Neural-network predictions for known or invented materials (not simulated directly):

With ML-r2SCAN+rVV10, we obtain for trigonal RhGa6Mn2CaSr5 (P3m1, trigonal) a plasma frequency of 2.22 eV.